Surrogate-model predictions

monoclinic ZrO2, nearest-neighbor pair of a F interstitial and C in place of one Zr atom; ML-estimated HSE06; binding energy for all-neutral constituents 1.1 eV
zinc-blende GaAs, Cu on Ga's site next to Na on Ga's site; ML-estimated HSE06 (remark: shallow levels aren't counted); E(-1/-2) − E_VBM 0.4 eV
ZnS (F-43m), interstitial Ga diffusion, zinc-blende, charge +1; ML-predicted r2SCAN; hopping barrier for long-range diffusion 1.01 eV
hafnon, HfSiO4, germanium in place of one silicon atom paired with oxygen at a hafnium site; ML-HSE06; binding energy of the neutral pair 0.5 eV
crystalline InGaZnO4, with Ga and Zn ordered in rows, phosphorus in place of one zinc atom next to an oxygen vacancy; surrogate HSE06; equilibrium binding energy at the valence band's top -1.21 eV
hexagonal La2O3 (P-3m1), N interstitial beside As replacing an O atom; ML-estimated HSE06; binding energy for all-neutral constituents 1.18 eV
bulk 2H-WSe2, complex of a Li_W substitution and strontium replacing a tungsten atom; estimated HSE06; charge-conserving binding energy for Li_W(-1) + Sr_W(-2) → Li_W–Sr_W(-3) 1.13 eV
bixbyite Y2O3, Al on Y's site next to Sr on Y's site; estimated HSE06; energy gain upon Al_Y(+1) + Sr_Y(-1) → Al_Y–Sr_Y(0) 0.61 eV
monoclinic Ga2O3, N occupying one O site as a nearest neighbour of an extra Co atom between lattice sites; ML-predicted HSE06; binding energy (positive if they attract) (N_O(-1) + Co_i(+1) → N_O–Co_i(0)) 0.68 eV
zinc-blende GaP (F-43m), silicon on the phosphorus site beside sodium at a gallium site; ML-HSE06; complex binding energy for total charge -3 -1.15 eV
Ge, Sn on Ge moving with a neighbouring V_Ge in the +1 charge state, diamond-cubic; estimated r2SCAN; activation energy for migration 1.18 eV
wurtzite GaN, Cd on Ga's site next to Na on Ga's site; ML-predicted HSE06; binding energy of the -1 complex 0.31 eV
rutile TiO2, Ge_Ti-La_Ti complex; estimated HSE06 (remark: shallow levels aren't counted); ε(0/-1) measured down from the conduction band edge 2.82 eV
diamond cubic Si (Fd-3m), Co interstitial next to an O interstitial; ML-predicted HSE06; binding energy evaluated at mid-gap 0.41 eV
α-Al2O3 (R-3c), interstitial Co next to interstitial Cu; ML-estimated HSE06 (remark: shallow levels aren't counted); transition level above valence band (0/-2) 7.62 eV
α-quartz SiO2, C atom occupying a Si site next to Sc substituting for Si; surrogate HSE06 (remark: shallow levels aren't counted); E(0/-1) − E_VBM 2.13 eV
Hf0.5Zr0.5O2 in hafnia's polar orthorhombic form, with Hf and Zr in alternate (001) planes, Be_Zr-Mg_Hf complex; estimated HSE06; binding energy (positive if they attract) (between neutral defects) 1.89 eV
rutile SnO2, complex of Mg in place of one Sn atom and Ta on the Sn site; surrogate HSE06; binding energy at E_F = the valence band's top 0.12 eV
ZnO (P63mc), interstitial Ar diffusion, wurtzite, charge 0; ML-HSE06; migration energy 0.81 eV
zinc-blende AlAs (F-43m), 1NN complex of La on the Al sublattice with the Al monovacancy; ML-predicted HSE06; binding energy for La_Al(0) + v_Al(0) → La_Al–v_Al(0) 0.62 eV
bixbyite In2O3, single Mn interstitial with substitutional Ca on the In site as its nearest neighbour; ML-predicted HSE06; pair binding energy at total charge +1 1.25 eV
beta-Si3N4, complex of an Ag_Si substitution and a Ca_Si substitution; ML-HSE06; binding energy for Ag_Si(0) + Ca_Si(+1) → Ag_Si–Ca_Si(+1) 1.28 eV
monoclinic HfO2, complex of Nb at a Hf site and Ta replacing a Hf atom; surrogate HSE06 (remark: shallow levels aren't counted); ε(-1/-2) − E_V 5.38 eV
wurtzite AlN, Co_int carrying total charge +3; estimated r2SCAN; migration barrier 2.86 eV